## nickel monoaluminide (110)/potassium tantalate (110) interface
ML-r2SCAN+rVV10 with HSE06 band edges results
n-type barrier height: -0.4 eV

## Ni(001) on AlN(10−10) (wurtzite structure)
ML-r2SCAN+rVV10 with HSE06 band edges results
n-type barrier height: 3.2 eV

## nickel monoaluminide (110)/zinc blende-type silicon carbide (110) interface
ML-r2SCAN+rVV10 with HSE06 band edges results
n-type barrier height: 0.6 eV

## tin(100)/lanthanum oxyorthosilicate (100) interface
ML-r2SCAN+rVV10 with HSE06 band edges results
n-type barrier height: 2.6 eV

## rhodium(111)/lanthanum aluminate (11−20) interface
ML-r2SCAN+rVV10 with HSE06 band edges results
n-type barrier height: 2.0 eV

## strontium(111)/corundum-type alumina(11−20) interface
ML-r2SCAN+rVV10 with HSE06 band edges results
n-type barrier height: 2.3 eV

## Re(0001) on Ta2O5(100) (B-type pentoxide structure)
ML-r2SCAN+rVV10 with HSE06 band edges results
n-type barrier height: 1.1 eV

## sodium(110)/magnesium fluoride (110) interface
ML-r2SCAN+rVV10 with HSE06 band edges results
n-type barrier height: 1.5 eV

## RuAl(110) on BaSO4(100) (baryte structure)
ML-r2SCAN+rVV10 with HSE06 band edges results
n-type barrier height: 3.2 eV

## thallium(0001)/Sr-ended strontium hafnate (101) interface
ML-r2SCAN+rVV10 with HSE06 band edges results
n-type barrier height: 2.7 eV

## Ru(0001) on KBr(110) (rock salt structure)
ML-r2SCAN+rVV10 with HSE06 band edges results
n-type barrier height: 2.1 eV

## rhodium(001)/corundum-type alumina(01−12) interface
ML-r2SCAN+rVV10 with HSE06 band edges results
n-type barrier height: 4.5 eV

## Ir(001) on LiCl(110) (rock salt structure)
ML-r2SCAN+rVV10 with HSE06 band edges results
n-type barrier height: 4.1 eV

## platinum(111)/lithium chloride (110) interface
ML-r2SCAN+rVV10 with HSE06 band edges results
n-type barrier height: 4.7 eV

## Bi(0001) on SiO2(100) (rutile structure)
ML-r2SCAN+rVV10 with HSE06 band edges results
n-type barrier height: 2.0 eV

## iridium(111)/lithium oxide (110) interface
ML-r2SCAN+rVV10 with HSE06 band edges results
n-type barrier height: 4.1 eV

## Na(110) on YVO4(110) (zircon structure)
ML-r2SCAN+rVV10 with HSE06 band edges results
n-type barrier height: 0.1 eV

## CuPd(110)/lanthanum indate (100) interface
ML-r2SCAN+rVV10 with HSE06 band edges results
n-type barrier height: 1.9 eV

## palladium(001)/lanthanum gallate (010) interface
ML-r2SCAN+rVV10 with HSE06 band edges results
n-type barrier height: 3.4 eV

## gold(111)/tungsten trioxide (−101) interface
ML-r2SCAN+rVV10 with HSE06 band edges results
n-type barrier height: 0.1 eV

## palladium(111)/tin monoxide (001) interface
ML-r2SCAN+rVV10 with HSE06 band edges results
n-type barrier height: -0.1 eV

## Cu(111) on TiO2-ended BaTiO3(001) (cubic perovskite structure)
ML-r2SCAN+rVV10 with HSE06 band edges results
n-type barrier height: 0.0 eV

## tungsten(110)/calcium molybdate (112) interface
ML-r2SCAN+rVV10 with HSE06 band edges results
n-type barrier height: 0.7 eV

## CuZn(110) on CaSnO3(001) (orthorhombic perovskite structure)
ML-r2SCAN+rVV10 with HSE06 band edges results
n-type barrier height: 0.7 eV

## silver(001)/lanthanum phosphate (010) interface
ML-r2SCAN+rVV10 with HSE06 band edges results
n-type barrier height: 3.4 eV

## cerium(001)/corundum-type alumina(11−20) interface
ML-r2SCAN+rVV10 with HSE06 band edges results
n-type barrier height: 2.6 eV

## Pt3Sn(111)/baddeleyite-type zirconia(001) interface
ML-r2SCAN+rVV10 with HSE06 band edges results
n-type barrier height: 1.7 eV

## ruthenium(0001)/YLF(112) interface
ML-r2SCAN+rVV10 with HSE06 band edges results
n-type barrier height: 4.2 eV

## Sb(0001) on CaF2(111) (fluorite structure)
ML-r2SCAN+rVV10 with HSE06 band edges results
n-type barrier height: 4.3 eV

## AgMg(110) on NaTaO3(120) (orthorhombic perovskite structure)
ML-r2SCAN+rVV10 with HSE06 band edges results
n-type barrier height: -0.1 eV

## rhenium(0001)/Mg-ended potassium magnesium fluoride (001) interface
ML-r2SCAN+rVV10 with HSE06 band edges results
n-type barrier height: 4.7 eV

## antimony(0001)/strontium fluoride (110) interface
ML-r2SCAN+rVV10 with HSE06 band edges results
n-type barrier height: 5.1 eV